Output of a DFT surrogate for materials that may not exist (not calculations).

tetragonal Mn2Zn6Ru3Pt6 [I4/mmm] was studied in ML-r2SCAN, where its density of states at the Fermi level equals 0.454 per eV per atom.
hexagonal Zr2ZnP2 [P6_3/mmc] was studied in ML-r2SCAN, where its imaginary part of the interband dielectric function at 1.5 eV equals 23.0.
YNiCuGe2 [I-4m2] was studied in ML-r2SCAN, where its RMS Fermi velocity equals 7.07 ×10⁵ m/s.
Mg2B2Se4S [P312] was studied in ML-r²SCAN+SOC, where its magnitude of the conduction-band spin splitting equals 0.1 meV.
monoclinic Rb2Na2CeO4 [C2/m] was studied in ML-r²SCAN shifted to the HSE06 gap, where its optical constant n at 589 nm equals 1.83.
orthorhombic HfCo5P3H [Cmcm] was studied in ML-r2SCAN, where its abs((N_↑ − N_↓)/(N_↑ + N_↓)) at E_F equals 2.9 %.
tetragonal MgRhCo6 [P4/mmm] was studied in ML-r2SCAN, where its degree of spin polarization of the current equals 57 %.
WSe2(0001) (P6_3/mmc)/BAs(110) (F-43m) was studied in ML-r²SCAN+rVV10, where its interfacial dipole equals -0.12 eV.